MnPt<sub>4</sub> (121) surface (I4/m) by an ML model of the study of adsorption in HSE06 (starting from r²SCAN's structures) → E<sub>ad</sub> of S using HSE06 -1.7 eV
stannite CuZn<sub>2</sub>GaS<sub>4</sub>, substitutional aluminum on the zinc site, in the growth limit that most favours this defect by ML-r²SCAN with HSE06 band edges (remark: further charges may be stable) → energy of defect formation with the Fermi level at the gap centre 0.3 eV
amorphous Ti64N36 by ML-DFT-r2SCAN (remark: a learned potential made the glass; the modulus is about 15% above a fully relaxed glass's) → tensile modulus 204 GPa
GdFe<sub>2</sub> (100) surface (Fd-3m) by ML-RPBE → DFT (RPBE) adsorption energy for H* -0.6 eV